BaZnO₃ [Pm3̄m, #221] | ML-r2SCAN, quasi-harmonic to first order | mean linear thermal expansion at 300 K by r2SCAN: 17.6 10⁻⁶/K
MgCdSi₂P₄ [I4̄, #82], interstitial hydrogen (Hᵢ) | an ML model of the study of a defect (r2SCAN, against HSE06's band edges) (remark: further charges may be stable) | defect's formation energy in mid-gap, under the growth that favours it: 1.37 eV